Estimates, from a fitted model

# ML-estimated band gap E_g [eV]; ML-estimated melting point T_m [K]; ML-estimated heat of formation [eV/atom]; ML-estimated bulk modulus [gigapascals]; ML-estimated static dielectric constant
Ca1.92Sr0.08Nb2O7 is 3.90, 1824, -3.17, 120, 37.4
RbNaBr2 (Cmcm) is 6.66, 882, -1.94, 16, 5.6
Na4O5Tl2Zn2 is 2.46, 949, -1.38, 47, 12.4
calcium cadmium tantalum oxide Ca1.8048Cd0.0752Ta15O32 is 0.44, 2115, -2.93, 180, 25.5
sodium lithium niobium oxide Na0.21Li0.79NbO3 is 3.64, 1429, -2.75, 120, 44.6
Na0.25K0.75F is 10.42, 1068, -2.95, 35, 5.7
SrCu2Ge0.1Sn0.9Se4 is 1.57, 1097, -0.81, 43, 12.8
NiC2Se2As2 is 1.23, 766, 0.26, 24, 10.5
Cs3Al0.94Ga0.06P2 is 1.54, 966, -0.65, 17, 10.9
HfNaPS4 is 2.49, 1113, -1.17, 27, 12.7
thallium aluminum gallium selenide Tl2AlGaSe4 is 1.72, 1112, -0.73, 30, 22.6
AlAs0.4Sb0.6 is 1.65, 1437, -0.38, 64, 11.3
Pd0.93Ge0.07Se is 0.49, 1086, -0.35, 100, 18.0
PbMo0.8Te0.2O4 is 3.38, 1227, -1.70, 59, 28.8
Fe2Mo(PbO2)6 is 2.28, 1162, -1.47, 56, 32.1
CrGe0.4Si0.6Te3 (R-3) is 0.33, 1009, -0.29, 36, 17.5